Estimated by a model fitted to DFT

At the surrogate r²SCAN+rVV10 level, P-3m1 NiTe2(0001)/Pm-3m YPt3(111) shows an ideal work of separation (W_sep) of 1.9 J/m2.
At the surrogate r²SCAN+rVV10 level, Fm-3m Ag(100)/Fd-3m Fe3O4(100) shows an ideal work of separation (W_sep) of 1.3 J/m2.
At the surrogate r²SCAN+rVV10 level, Fd-3m YIr2(111)/P63/mmc Ti(10-11) shows an ideal work of separation (W_sep) of 4.5 J/m2.
At the surrogate r²SCAN+rVV10 level, Pbcn V2C(110)/P63/mmc La(0001) shows an ideal work of separation (W_sep) of 2.8 J/m2.
According to surrogate r²SCAN+rVV10, I4/mmm Y2BiO2(101)/Pnma Pt3Ge2(101) has an ideal work of separation (W_sep) of 1.6 J/m2.
At the surrogate r²SCAN+rVV10 level, Im-3m W(100)/R-3c AlF3(01-12) (remark: this method failed a lab check: work of separation) shows an ideal work of separation (W_sep) of 0.9 J/m2.
According to surrogate r²SCAN+rVV10, Pnma Cr3C2(001)/Pnma Ni2Si(101) has an ideal work of separation (W_sep) of 4.2 J/m2.
According to surrogate r²SCAN+rVV10, Pm-3m ZrRh3(110)/Cmcm SnSe(010) (remark: this method failed a lab check: work of separation) has an ideal work of separation (W_sep) of 2.4 J/m2.